A fitted model's guesses for real and hypothetical materials (not calculations):

[ML-r2SCAN+rVV10] ML ZrS2 on a Cr(100) electrode: unrelaxed interfacial cleavage energy = 3.77 J/m²
[ML-r2SCAN+rVV10] ML MoS2 on a RuO2(110) electrode: unrelaxed interfacial cleavage energy = 0.41 J/m²
[ML-r2SCAN+rVV10] monolayer Bi2Se3 on As(01-12): unrelaxed interfacial cleavage energy = 0.33 J/m²
[ML-r2SCAN+rVV10] monolayer SnS2 on Au(111): unrelaxed interfacial cleavage energy = 0.62 J/m²